formula  symmetry  system  method  remark  result
AlSiAs₃  No. 62  -  ML-r²SCAN  -  static permittivity 18
β-Al₀.₅In₀.₂₅Ga₁.₂₅O₃/β-Al₀.₅In₀.₅GaO₃ heterojunction, pseudomorphic on β-Ga₂O₃(2̄01)  -  -  an ML model of a dielectric-dependent hybrid + spin-orbit coupling  this method failed a lab check  electron barrier from the first layer into the second -0.2 eV
Li₂TeBr₆  No. 162  Li_Br center  ML-r²SCAN+rVV10 with HSE06 band edges  further charges may be stable  transition level above valence band (0/-1) 2.1 eV
In₀.₅₆₂₅Ga₀.₄₃₇₅As/GaAs₀.₄₃₇₅Sb₀.₅₆₂₅ heterojunction, pseudomorphic on InAs(001)  -  -  ML-HSE06 + spin-orbit coupling  this method failed a lab check  hole barrier from the first layer into the second -0.3 eV
In₀.₁₈₇₅Ga₀.₈₁₂₅Sb/In₀.₁₂₅Al₀.₈₇₅Sb heterojunction, pseudomorphic on GaP₀.₇₅Sb₀.₂₅(001)  -  -  ML-HSE06 + spin-orbit coupling  this method failed a lab check  electron barrier from the first layer into the second -0.1 eV
Ca₂CdIn₃Ga₆BiAs₁₀  No. 154  -  ML-r²SCAN and r²SCAN+rVV10  -  static permittivity 24
PbZr₀.₂₅Ti₀.₇₅O₃/PbHf₀.₅Ti₀.₅O₃ heterojunction, pseudomorphic on GdScO₃(001)  -  -  an ML model of a dielectric-dependent hybrid + spin-orbit coupling  this method failed a lab check  electron barrier from the first layer into the second 0.7 eV
(110)-oriented ordered Mg₀.₇₅Hg₀.₂₅ surface  No. 221  -  ML-r²SCAN  -  work function 3.8 eV
Ni₆GaAs  No. 123  -  ML-r²SCAN  -  bulk modulus 206 GPa
silicon tungsten yttrium oxide glass (W/(Si+W+Y) = 0.22, Y/(Si+W+Y) = 0.14)  -  -  ML-r²SCAN  a learned potential made the glass  static dielectric constant 6.3
Te-S-Ge glass (31 at.% S and 13 at.% Ge, balance Te)  -  -  ML-r²SCAN+rVV10  a learned potential made the glass  Young's modulus 18 GPa
Au(001) on TiSi(001) (FeB structure)  -  -  ML-r²SCAN+rVV10  this method failed a lab check  work of separation 2.8 J/m²